Estimated by a model fitted to DFT

monoclinic ordered Hf$_{0.5}$Zr$_{0.5}$O$_{2}$ in Pc, #7, defect pair of a Ca substitutional on Hf and a Te substitutional on O (Ca$_{\mathrm{Hf}}$–Te$_{\mathrm{O}}$), ordered alloy; ML-estimated HSE06; E$_{b}$ (Ca$_{\mathrm{Hf}}^{2-}$ + Te$_{\mathrm{O}}^{0}$ -> (Ca$_{\mathrm{Hf}}$-Te$_{\mathrm{O}}$)$^{2-}$, energy cost of separating the pair) 0.39 eV
wurtzite GaN in P6$_{3}$mc, #186, defect pair of a P substitutional on N and a Sn substitutional on Ga (P$_{\mathrm{N}}$–Sn$_{\mathrm{Ga}}$); ML-estimated HSE06; E$_{b}$ (E$_{F}$ at midgap, energy cost of separating the pair) -0.06 eV
diamond-cubic Ge in Fd-3m, Mg on Ge's site next to interstitial Cl; ML-HSE06; E$_{b}$ (Mg$_{\mathrm{Ge}}^{2-}$ + Cl$_{\mathrm{i}}^{+}$ -> (Mg$_{\mathrm{Ge}}$-Cl$_{\mathrm{i}}$)$^{-}$, energy cost of separating the pair) 1.22 eV
wurtzite AlN, defect pair of a C substitutional on N and a P substitutional on N (C$_{\mathrm{N}}$–P$_{\mathrm{N}}$); estimated HSE06; E$_{b}$ (C$_{\mathrm{N}}^{+}$ + P$_{\mathrm{N}}^{3+}$ -> (C$_{\mathrm{N}}$-P$_{\mathrm{N}}$)$^{4+}$, energy cost of separating the pair) 1.62 eV
3C-SiC in F$\bar{4}$3m, #216, defect pair of a B substitutional on C and a Ge substitutional on Si (B$_{\mathrm{C}}$–Ge$_{\mathrm{Si}}$); estimated HSE06; E$_{b}$ (E$_{F}$ at the VBM, energy cost of separating the pair) 0.19 eV
zincblende ZnTe, migration of the Ge interstitial, singly positive; surrogate HSE06; migration barrier 0.78 eV
zinc-blende ZnS in F-43m, C on Zn's site next to Nb on Zn's site; ML-HSE06 (remark: shallow levels aren't counted); charge-state transition level (3+/+) referenced to the VBM 1.16 eV
2H-WSe$_{2}$, defect pair of a Si substitutional on W and a Sn substitutional on W (Si$_{\mathrm{W}}$–Sn$_{\mathrm{W}}$); estimated HSE06 (remark: shallow levels aren't counted); charge-state transition level (-/2-) under the CBM 0.81 eV
diamond-cubic Si, migration of the Hf interstitial, net charge +4; surrogate HSE06; migration barrier 1.58 eV
polar orthorhombic HfO$_{2}$, diffusion of Hf-site Be via Hf vacancies, net charge -6; estimated HSE06; migration barrier 2.06 eV
fcc Ag, diffusion of Ag-site Te via Ag vacancies; ML-r2SCAN; migration barrier 0.66 eV
baddeleyite (ZrO$_{2}$), defect pair of a F substitutional on O and a C interstitial (F$_{\mathrm{O}}$–C$_{\mathrm{i}}$); ML-HSE06 (remark: shallow levels aren't counted); charge-state transition level (+/-) referenced to the VBM 3.3 eV
rutile GeO$_{2}$, migration of the B interstitial, singly negative; ML-estimated r2SCAN; migration barrier 1.47 eV
beta-Ga$_{2}$O$_{3}$ in C2/m, #12, defect pair of a Ge substitutional on Ga and a Ta substitutional on Ga (Ge$_{\mathrm{Ga}}$–Ta$_{\mathrm{Ga}}$); ML-HSE06; E$_{b}$ (Ge$_{\mathrm{Ga}}^{+}$ + Ta$_{\mathrm{Ga}}^{2+}$ -> (Ge$_{\mathrm{Ga}}$-Ta$_{\mathrm{Ga}}$)$^{3+}$, energy cost of separating the pair) -0.62 eV
cubic GaAs, defect pair of a Cd substitutional on Ga and a Cu interstitial (Cd$_{\mathrm{Ga}}$–Cu$_{\mathrm{i}}$); estimated HSE06; E$_{b}$ (E$_{F}$ at the VBM, energy cost of separating the pair) 0.48 eV
wurtzite ZnO, diffusion of Zn-site Re via Zn vacancies, doubly negative; estimated r2SCAN; migration barrier 1.46 eV
wurtzite BeO in P6$_{3}$mc, #186, defect pair of a B substitutional on Be and a Cu substitutional on Be (B$_{\mathrm{Be}}$–Cu$_{\mathrm{Be}}$); ML-HSE06; E$_{b}$ (B$_{\mathrm{Be}}^{3-}$ + Cu$_{\mathrm{Be}}^{-}$ -> (B$_{\mathrm{Be}}$-Cu$_{\mathrm{Be}}$)$^{4-}$, energy cost of separating the pair) -0.85 eV
sapphire (Al$_{2}$O$_{3}$), defect pair of a Li substitutional on Al and a Zn substitutional on Al (Li$_{\mathrm{Al}}$–Zn$_{\mathrm{Al}}$); surrogate HSE06; E$_{b}$ (Li$_{\mathrm{Al}}^{+}$ + Zn$_{\mathrm{Al}}^{0}$ -> (Li$_{\mathrm{Al}}$-Zn$_{\mathrm{Al}}$)$^{+}$, energy cost of separating the pair) 0.43 eV
bixbyite Y$_{2}$O$_{3}$, migration of the Cd interstitial, net charge 0; ML-estimated r2SCAN; migration barrier 0.59 eV
bixbyite In$_{2}$O$_{3}$ in Ia$\bar{3}$, #206, defect pair of a Ca substitutional on In and a Se substitutional on O (Ca$_{\mathrm{In}}$–Se$_{\mathrm{O}}$); ML-predicted HSE06; E$_{b}$ (neutral defects, energy cost of separating the pair) 1.06 eV
β-Si$_{3}$N$_{4}$, defect pair of a Ca substitutional on Si and a N vacancy (Ca$_{\mathrm{Si}}$–V$_{\mathrm{N}}$); estimated HSE06 (remark: shallow levels aren't counted); charge-state transition level (+/-) referenced to the VBM 1.55 eV
hexagonal La$_{2}$O$_{3}$, defect pair of a B substitutional on La and a F interstitial (B$_{\mathrm{La}}$–F$_{\mathrm{i}}$); estimated HSE06; E$_{b}$ (neutral defects, energy cost of separating the pair) 0.67 eV
zincblende CdTe, diffusion of Cd-site Sn via Cd vacancies, doubly negative; ML-r2SCAN; migration barrier 1.37 eV
diamond (C), defect pair of a vanadium substitutional and a native C interstitial; ML-estimated HSE06 (remark: shallow levels aren't counted); charge-state transition level (0/-) referenced to the VBM 3.38 eV